These calculated values have been blurred a little, so none is exact.

Approximate HSE06 predicts the complex binding energy (positive if bound) for Fermi level in the middle of the gap for a pair made of O at the F position and a H interstitial defect in CaF2 (Fm-3m) to be about 3.0 eV.
The short answer is that the approximate r2SCAN (VASP, relaxed, spin orbit: False) ΔSBH for electrons for the antimony impurity occupying germanium site 3 in plane 3, surrounded by 2 Ge and 2 Si, at an amorphous Ti0.50(Si,Ge)0.50 contact on Si0.5Ge0.5 (sample 9) is -0.32 eV.
The approximate r2SCAN data give the migration energy in the (0 0 1) plane for Zn migration by the interstitial mechanism in BN (P63/mmc, hexagonal, charge +2) as about 0.27 eV.
Entry for a pair made of Cl at the O position and N at the O position in α-Al2O3: approximate r2SCAN complex binding energy (positive if bound) for Cl_O^• + N_O′ ⇌ (Cl_O-N_O)^× = about 1.07 eV.
Based on approximate PBE0, the double acceptor level (-/2-) above Ev for a pair made of Ca at the Zr position and Nb at the Zr position in monoclinic ZrO2 (P21/c) is estimated at about 5.0 eV.
What does approximate HSE06 give for the complex binding energy (positive if bound) for neutral defects of Al on Zn's site next to interstitial H in InGaZnO4 (P2/m, an ordered alloy)? -0.4 eV.
If you need the complex binding energy (positive if bound) for Fermi level at the conduction band minimum for a pair made of S at the As position and Te at the As position in zinc-blende GaAs (F-43m) (remark: the host may rearrange around S_As–Te_As(0)), approximate HSE06 gives about 0.24 eV.
We report the approximate HSE06 + spin-orbit coupling electron barrier from the first layer into the second layer for Cd0.6875Zn0.3125S/MgSe0.125S0.875 on GaAs(001) as about 1.30 eV.
Approximate HSE06 metastable triple acceptor level (2-/3-) below Ec for a pair made of C at the O position and N at the O position in ordered Hf0.5Zr0.5O2 (Pc, modeled as an ordered alloy) (remark: a level of C_O–N_O may be missing): 2.62 eV.
In approximate HSE06 + spin-orbit coupling, the hole barrier from the first layer into the second layer associated with In0.125Al0.5Ga0.375N/Ga0.0625Al0.9375N on GaN(0001) (remark: this method failed a lab check: barrier for holes) is about 0.59 eV.
Using approximate r2SCAN, we find that the Gibbs energy of GB segregation for cobalt in nickel at 400 K is 0.01 eV.
In this work, the donor level (+/0) above Ev for Be at the In position in bixbyite In2O3 (remark: the host may rearrange around Be_In(+1)) at the approximate r2SCAN level is about 0.19 eV.
Modelling a pair made of substitutional Ga and substitutional Ga in α-Ge (remark: Ga_Ge–Ga_Ge(0) may not be converged; Ga_Ge–Ga_Ge(-1) may not be converged) with approximate HSE06, one finds that the acceptor level (0/-) above Ev is about 0.3 eV.
The complex binding energy (positive if bound) for Fermi level at the conduction band minimum for a pair made of C at the B position and Mg at the B position in BN (F-43m), according to approximate HSE06, is 0.25 eV.
